About these data: all values are estimated by a machine-learned model of the named method and are neither calculated nor measured. Some random noise has been added.

Within the ML-r2SCAN meta-GGA approximation, the bulk-to-interface segregation energy for an interstitial vanadium atom at the buried interface of Pt₃Si-covered Ge(100) (remark: an idealized interface) takes the value about -2.81 eV.
For the Ca₅Ge₃/SiGe(100) heterointerface hosting interstitial iron (remark: an idealized interface), ML-r2SCAN meta-GGA gives the interfacial segregation energy as -0.4 eV.
Here the segregation energy (minimum dopant energy over interface sites minus its energy within the semiconductor) for the a-Ta₀.₇La₀.₃O₂.₂/Si(100) heterointerface hosting an interstitial scandium atom (remark: an idealized interface; a learned potential made the glass) is given by ML-r2SCAN meta-GGA as -4.6 eV.
Next is a single vanadium interstitial at the buried interface of BaSi₆-covered Si(100) (remark: an idealized interface), where ML-r2SCAN meta-GGA puts the interfacial segregation energy at -0.99 eV.
The predicted segregation energy (best interface site versus semiconductor bulk, negative values favour pile-up) for ScSi on Ge(100) with antimony occupying one Ge site at the interface (remark: an idealized interface), using ML-r2SCAN meta-GGA, is about -1.4 eV.
Checked the ML-r2SCAN meta-GGA segregation energy for an interface between a-Zr₀.₉Al₀.₁O₁.₉₅ and Si(100) containing substitutional antimony (remark: an idealized interface; a learned potential made the glass) and got about -0.4 eV.
Going by ML-r2SCAN meta-GGA, the interface segregation energy (lowest-energy interface site minus semiconductor bulk site) for the tantalum interstitial at the plane of contact between La₃In and Si(100) (remark: an idealized interface) should be -1.61 eV.
Based on ML-r2SCAN meta-GGA, the bulk-to-interface transfer energy (dopant energy at the best interface site minus that in the semiconductor) for an interface between PtZn and SiGe(110) containing the W_i defect (remark: an idealized interface) is estimated at -1.32 eV.
ML-r2SCAN meta-GGA | a substitutional nitrogen atom at the interface of Nb₃Ge on Ge(110) (remark: an idealized interface) | segregation energy (dopant energy at the best interface site minus that inside the semiconductor) | -4.0 eV
Based on ML-r2SCAN meta-GGA, the segregation energy for one copper atom in an interstitial position located at the SiGe(110)/PdCu₃ (relaxed from COD 5910109) boundary (remark: an idealized interface) is estimated at -1.5 eV.
Note on Nb₃Pt on Si(110) with an extra fluorine atom between lattice sites at the interface (remark: an idealized interface): best-site segregation energy with ML-r2SCAN meta-GGA is -1.4 eV.
In this work, the segregation energy (dopant energy at the best interface site minus that inside the semiconductor) for one zinc atom in an interstitial position located at the SiGe(100)/Ca boundary (remark: an idealized interface) at the ML-r2SCAN meta-GGA level is about -2.96 eV.
ML-r2SCAN meta-GGA puts the interface segregation energy (referenced to the dopant inside the semiconductor, negative if the best interface site attracts it) for one chromium atom in an interstitial position at the interface of Ge(100) with an overlayer of PtAl₂ (remark: an idealized interface) at about -2.9 eV.
The interfacial segregation energy (energy at the preferred interface site, taking the semiconductor interior as zero) that ML-r2SCAN meta-GGA assigns to an interstitial copper atom at the interface between Pd and Si(111) (remark: an idealized interface) is -1.6 eV.
ML-r2SCAN meta-GGA puts the bulk-to-interface transfer energy (dopant energy at the best interface site minus that in the semiconductor) for indium on a host lattice site at the SiGe₃(001) face beneath a layer of a-Y₀.₉Hf₀.₁O₁.₅₅ (remark: an idealized interface; a learned potential made the glass) at 0.0 eV.
What does ML-r2SCAN meta-GGA give for the best-site segregation energy of an interstitial manganese atom at the interface of a-TaYO₄ on Si(100) (remark: an idealized interface; a learned potential made the glass)? 0.44 eV.
This section concerns the La₅Si₃/Si(100) interface with tellurium occupying one Si site (remark: an idealized interface), whose dopant segregation energy (best interface site relative to the semiconductor interior, negative if the interface is preferred) in ML-r2SCAN meta-GGA is about -3.2 eV.
In the case of the Be_Si substitutional defect at the interface that SiGe₃(001) forms with a-Ta₀.₈Zr₀.₂O₂.₄ (remark: an idealized interface; a learned potential made the glass), the dopant segregation energy (best interface site relative to the semiconductor interior, negative if the interface is preferred) from ML-r2SCAN meta-GGA is about -1.1 eV.
